Properties predicted by machine learning for real and hypothetical materials

We ran ML-r²SCAN+rVV10 on orthorhombic KBa2Ge3SbSe (Fmm2) and found that its formation energy is -0.91 eV per atom.